Approximate values: calculated results with some random noise added.

We consider diffusion of interstitial hafnium in α-quartz silica (q=+2) (remark: The lowest form's or the saddle's largest moves, in the smaller cell and then in HSE06, add up to over 0.8 Å, so HSE06's value is less sure; At the highest saddle the closed shell isn't the lowest electronic state), for which the approximate HSE06 migration barrier along [0 0 1] is 1.31 eV.
For Mg substituting for Ge or Si at the Si0.75Ge0.25/Si(110) heterointerface (sheet concentration of 1.19×10¹⁴ atoms/cm²) (remark: another sort of site lies lower; the alloy is an ordered stand-in), we find the approximate r2SCAN energy of the Ge-site substitutional defect in the first atomic layer on the Si0.75Ge0.25 side, relative to the primary interface site to be about 0.04 eV.
In approximate r2SCAN, the lowest calculated energy vs. the NN pair (charge -1, separation 4.56 Å) associated with a defect pair of the oxygen vacancy and the lanthanum vacancy in rhombohedral lanthanum aluminate (R-3c, rhombohedral) is about 0.14 eV.
The upper bound on the 3D migration barrier for the gallium–vacancy pair moving on the titanium sublattice in anatase titanium dioxide (q=-5) (remark: The guest and the vacancy have formal charges of one sign, so they may repel, and be kept together only by the definition), according to approximate r2SCAN, is about 2.41 eV.
Note on Ga for Si in the film (site 14, with 6 Ti and 2 Si as neighbours) at a contact of amorphous Ti0.33Si0.67 on Si, sample 4: change in electron Schottky barrier height with approximate r²SCAN (VASP, relaxed) is about 0.3 eV.
For the In0.9375Al0.0625As0.125P0.875/Al0.4375In0.5625As heterojunction, strained to InP (001), the valence-band edge of the first layer above that of the second layer expected from approximate HSE06 + spin-orbit coupling is about -0.29 eV.
With approximate HSE06, the E_bind (neutral pair from neutral constituents, positive = bound) for Ga on Cd's site next to interstitial H in zinc-blende CdTe (F-43m) is about 1.62 eV.
Turning to a defect pair of an oxygen self-interstitial and sulfur substituting for oxygen in monoclinic hafnium oxide (remark: S_O–O_i(0) has rearranged away from the named sites), the approximate HSE06 (0/2-) transition level above the valence band amounts to 3.45 eV.
The approximate HSE06 value of the (2-/3-) triple acceptor level below the conduction band for Ca on Al's site next to Ge on Al's site in alpha-Al2O3 (R-3c) (remark: some electrons of Ca_Al–Ge_Al(-3) may be the host's own) is 0.02 eV.
This section concerns diffusion of interstitial potassium in orthorhombic yttrium fluoride (q=+1), whose upper bound on the 3D migration barrier in approximate r2SCAN is 1.53 eV.
Within the approximate r2SCAN approximation, the lowest calculated energy vs. the NN pair (charge -4, separation 4.6 Å) for a defect pair of calcium substituting for hafnium and carbon substituting for oxygen in monoclinic hafnium oxide takes the value about -0.8 eV.
The barrier to migration along the (1 0 0) plane that approximate HSE06 assigns to diffusion of interstitial phosphorus in monoclinic hafnium oxide (q=-1) is about 1.84 eV.
Based on approximate HSE06, the segregation energy from bulk AlN for substitutional Zn on the Al or Ga site at the AlN/GaN(0001) heterointerface (sheet concentration of 2.85×10¹⁴ atoms/cm²) is estimated at -0.2 eV.
Entry for TaCr2 on β-Ga2O3(001) (remark: this method failed its lab check): approximate r²SCAN with HSE06 band edges φ_Bn = -0.34 eV.
